# Estimates from a network trained on simulations for materials that may not exist (not calculations)

ML-HSE06 with spin–orbit coupling predicts that the AlN/In$_{0.1875}$Al$_{0.1875}$Ga$_{0.625}$N heterojunction on a (10−10) AlN substrate (remark: this method failed a lab check) has a conduction band lineup (In$_{0.1875}$Al$_{0.1875}$Ga$_{0.625}$N measured from AlN) of -1.6 eV. ML-r²SCAN+rVV10 with HSE06 band edges predicts that the Na$_2$S(111)/AlP(110) heterojunction has a valence band lineup (Na$_2$S measured from AlP) of 0.0 eV. ML-r²SCAN+rVV10 gives a (1 3 0)-oriented surface of Zn$_4$HgS$_5$ (I4/m) an ionisation energy of 5.6 eV. ML-r²SCAN gives a pair of Ba_Pd and Pd_Ba antisite defects in BaPdAl$_3$ (Cmcm) (charge: 0) an energy cost of swapping two nearby atoms of 3.5 eV. ML-r²SCAN predicts that neutral V$_{\mathrm{Se}}$ in Ti$_3$Se (P-31c) (at the Se-rich extreme) has a ΔE$_f$ of 4.1 eV. ML-r²SCAN with HSE06's shift gives aluminum silicon boron oxynitride glass (Si/(Al+Si+B) = 0.19, B/(Al+Si+B) = 0.1, N/(N+O) = 0.17) (remark: a learned potential made the glass; this method failed a lab check) a predicted Tauc-plot optical bandgap of 5.5 eV. ML-r²SCAN+rVV10 predicts that Li$_2$MgZnAg$_2$Sn$_2$S$_8$ (P-1) has a rigidity modulus of 16 GPa. ML-r²SCAN+rVV10 predicts that MgBeSi2N4 (Cc) has a m$_h$ of 1.8 m_0. ML-HSE06 with spin–orbit coupling predicts that the MgS$_{0.3125}$Se$_{0.6875}$/In$_{0.5625}$Ga$_{0.4375}$As heterojunction on a (001) GaAs$_{0.6875}$Sb$_{0.3125}$ substrate (remark: this method failed a lab check) has a valence band lineup (MgS$_{0.3125}$Se$_{0.6875}$ measured from In$_{0.5625}$Ga$_{0.4375}$As) of -2.0 eV. ML-r²SCAN predicts that LaCu2Si2 (P4/nmm) has a plasma frequency ω$_p$ of 4.7 eV. ML-r²SCAN+rVV10 with HSE06 band edges gives the AgInS$_2$(101)/InGaSb$_2$(001) [zincblende (100)] heterojunction a valence band lineup (AgInS$_2$ measured from InGaSb$_2$) of -1.3 eV. ML-r²SCAN gives PuH2CV2O6 (C2/m) a m$_h$ of 7 m_0. ML-r²SCAN0 gives Y$_2$Ti$_3$O$_9$ (P6$_3$/m) a static relative permittivity of 11. ML-r²SCAN+rVV10 predicts that a (0001)-oriented surface of Fe$_8$P (P-6m2) has a work function Φ of 4.9 eV. ML-r²SCAN+rVV10 predicts that zirconium hafnium oxynitride glass (Hf/(Zr+Hf) = 0.4, N/(N+O) = 0.2) (remark: a learned potential made the glass) has a ρ of 7.2 g cm⁻³. ML-r²SCAN with hybrid band edges predicts that a-Sc$_{0.7}$Ga$_{0.3}$S$_{1.29}$N$_{0.14}$ on a 4H-SiC substrate (remark: a learned potential made the glass; this method failed a lab check) has an electron tunneling barrier of 0.4 eV. ML-r²SCAN+U predicts that a (1 1 0)-oriented surface of Cs$_4$I$_3$Br (Cmmm) has an ionisation energy of 5.6 eV. ML-r²SCAN gives neutral V$_{\mathrm{O}}$ in PO(AsO$_4$) (P4/n) (at the O-rich extreme) a ΔE$_f$ of 2.3 eV. an ML model of a dielectric-dependent hybrid with spin–orbit coupling gives the β-AlIn$_{0.25}$Ga$_{0.75}$O$_3$/β-AlGaO$_3$ heterojunction on a (001) β-Al$_{0.5}$Ga$_{1.5}$O$_3$ substrate (remark: this method failed a lab check) a valence band lineup (β-AlIn$_{0.25}$Ga$_{0.75}$O$_3$ measured from β-AlGaO$_3$) of 0.0 eV. ML-r²SCAN+rVV10, without spin-orbit coupling, averaged at 300 K, over all directions predicts that BaY$_2$GeMo$_2$O$_{11}$ (P-1) has a ⟨m$_h$*⟩ of 9 m_0. ML-r²SCAN+rVV10 gives V(110) on B-ended W2B(001) (CuAl2 structure) (remark: this method failed a lab check) an interfacial work of separation of 5.8 J m-2. ML-HSE06 with spin–orbit coupling gives the In$_{0.0625}$Al$_{0.9375}$As/In$_{0.6875}$Ga$_{0.3125}$P heterojunction on a (001) AlAs$_{0.9375}$Sb$_{0.0625}$ substrate (remark: this method failed a lab check) a valence band lineup (In$_{0.0625}$Al$_{0.9375}$As measured from In$_{0.6875}$Ga$_{0.3125}$P) of -0.1 eV. ML-r²SCAN predicts that Y$_2$ScPt$_4$Ga$_3$ (P-4m2) has a predicted energy band gap of 0.0 eV. ML-r²SCAN+rVV10 predicts that Zr$_6$RhTe$_5$ (C2/m) has a rigidity modulus of 42 GPa. ML-r²SCAN+rVV10 gives SrSeS$_3$ (C2) (remark: without LO-TO splitting) a highest phonon wavenumber at q = 0 (without LO–TO splitting) of 398 cm⁻¹. ML-r²SCAN+rVV10 predicts that Hg$_2$SiSe$_4$ (I-4) (remark: without LO-TO splitting) has a highest phonon wavenumber at q = 0 (without LO–TO splitting) of 430 cm⁻¹. ML-HSE gives Si$_{0.89}$Y$_{0.08}$Al$_{0.03}$O$_{1.94}$ glass (remark: a learned potential made the glass) a predicted electronic gap counting tail states of 6.2 eV. ML-r²SCAN+rVV10 predicts that amorphous Pt49P40Ta11 oxide (remark: a learned potential made the glass) has a ρ of 5.6 g cm⁻³. ML-r²SCAN+rVV10 with HSE06 band edges predicts that the TiO2-terminated cubic perovskite-type SrTiO$_3$(001)–Au(001) interface has an electron barrier height of 0.7 eV. ML-r²SCAN gives TiPtP (P-6m2) a plasma frequency ω$_p$ of 3.8 eV. ML-DD-RSH-CAM predicts that Zr on Se's site in Sr3ZrSe5 (Pnma) (remark: further charges may be stable) has an ε(0/-) − E$_v$ of 2.1 eV. ML-r²SCAN+rVV10 gives a (0 0 1)-oriented surface of Ca$_2$Si (Pnma) an ionisation energy of 2.7 eV.